These calculated values have been blurred a little, so none is exact.

Estimated binding energy E_b for neutral pair from neutral constituents (positive means attraction) for the complex formed by fluorine substituting for oxygen and magnesium substituting for indium (F(O)–Mg(In)) in bixbyite indium sesquioxide (approximate HSE06): about 2.66 eV.
For the complex formed by a vacant oxygen site and hydrogen in an interstitial position (Vac(O)–Hᵢ) in cuprite dicopper oxide, approximate HSE06 gives the binding energy E_b for neutral pair from neutral constituents (positive means attraction) as 0.5 eV.
When a BeCo/germanium (001) stack (remark: this method failed its lab check) is treated with approximate r²SCAN with HSE06 band edges, the Φ_Bp is about 0.00 eV.
In the approximate HSE06 description of the complex formed by barium substituting for hafnium and tantalum substituting for hafnium (Ba(Hf)–Ta(Hf)) in baddeleyite-type hafnium dioxide, the (-2/-3) CTL below the CBM is about 0.21 eV.
For Al for Si in the film (site 10, with 5 Pt as neighbours) at a contact of amorphous Pt0.50Si0.50 on Si, sample 3, the change in electron Schottky barrier height expected from approximate r²SCAN (VASP, relaxed) is -0.05 eV.
If approximate r2SCAN is used for vanadium migration by the vacancy mechanism in Rh (Fm-3m, fcc, on Rh's site, paired with a vacancy of Rh), the resulting E_f^vac is 2.28 eV.
The table lists the approximate HSE06 binding energy E_b for neutral pair from neutral constituents (positive means attraction) for the complex formed by molybdenum substituting for tungsten and nitrogen substituting for selenium (Mo(W)–N(Se)) in 2H-tungsten(IV) selenide (P6₃/mmc, no. 194) as 0.1 eV.
Here the 2D migration barrier in the (0 0 1) plane for palladium interstitial migration in GaN (gallium(III) nitride) (doubly positive, unpaired electrons: 2) (remark: If the spin changes on the way, to 0 unpaired electrons, the barrier in r2SCAN could be as low as 0.41 eV; If the spin changes on the way, to 0 unpaired electrons, the barrier in HSE06 could be as low as 0.44 eV) is given by approximate HSE06 as about 0.62 eV.
